Surrogate-model predictions

V5Si3(110) [I4/mcm] with an Os(0001) [P63/mmc] overlayer was studied in estimated r²SCAN+rVV10, where its work of separation equals 5.93 J/m².
Mo2B(101) [I4/mcm] with a ScGe(111) [Cmcm] overlayer was studied in estimated r²SCAN+rVV10, where its work of separation equals 3.45 J/m².
LaCd(100) [Pm-3m] with a Ti(10-10) [P63/mmc] overlayer was studied in estimated r²SCAN+rVV10, where its work of separation equals 2.58 J/m².
Sr2Ru3O10(100) [C2/m] with a CoSn2(101) [I4/mcm] overlayer was studied in estimated r²SCAN+rVV10, where its work of separation equals 1.29 J/m².